Estimates from a network trained on simulations for possibly hypothetical materials (not simulated directly).

With ML-HSE06 hybrid DFT, we obtain for the point defect N_i in Sr3MoN4 (Pmn21, No. 31) (remark: further charges may be stable) an ε(+1/0) − Ev of 0.80 eV.